Surrogate-model predictions

* GaAs, Co_i migration, neutral charge state: ML-DFT (r2SCAN) migration barrier 0.27 eV
* HfO2 (Pca21), Ag on Hf's site next to Fe on Hf's site: estimated hybrid DFT (HSE06) (remark: shallow levels aren't counted) transition level below conduction band (-3/-4) 3.8 eV
* bixbyite In2O3 (Ia-3), C on In's site next to a vacancy of O: surrogate hybrid DFT (HSE06) binding energy (positive if they attract) (Fermi level at the host's own trapped hole's level) 0.54 eV
* 4H-SiC, C–Au defect pair (C_Si–Au_Si): ML-predicted hybrid DFT (HSE06) binding energy (positive if they attract) (Au_Si(0) + C_Si(0) → Au_Si–C_Si(0)) 0.48 eV
* rutile TiO2, vacancy–S defect pair (Vac_O–S_O): surrogate hybrid DFT (HSE06) binding energy (positive if they attract) (S_O(+4) + v_O(+2) → S_O–v_O(+6)) 0.3 eV
* alpha-Al2O3 (R-3c), Ba on Al's site next to In on Al's site: ML-hybrid DFT (HSE06) binding energy (positive if they attract) (Fermi level at mid-gap) 0.14 eV
* zinc-blende AlAs (F-43m), Br on As's site next to Si on Al's site: surrogate hybrid DFT (HSE06) (remark: shallow levels aren't counted) transition level above valence band (+2/+1) 0.8 eV
* GaN, F–C defect pair (F_N–C_Ga): ML-estimated hybrid DFT (HSE06) binding energy (positive if they attract) (between neutral defects) 2.12 eV
* ZnSe, Fe–N defect pair (Fe_i–N_Se): estimated hybrid DFT (HSE06) binding energy (positive if they attract) (N_Se(-1) + Fe_i(+1) → N_Se–Fe_i(0)) 0.83 eV
* MgO, diffusion of O-site P via O vacancies, 1+ charge state: ML-DFT (r2SCAN) migration barrier 3.04 eV
* monoclinic HfZrO4 (Pc, no. 7), Na–As defect pair (Na_Hf–As_O), alloy in an ordered configuration: estimated hybrid DFT (HSE06) binding energy (positive if they attract) (As_O(-1) + Na_Hf(-3) → As_O–Na_Hf(-4)) -0.32 eV
* GaSb, Li–Cl defect pair (Li_i–Cl_i): estimated hybrid DFT (HSE06) binding energy (positive if they attract) (between neutral defects) 0.9 eV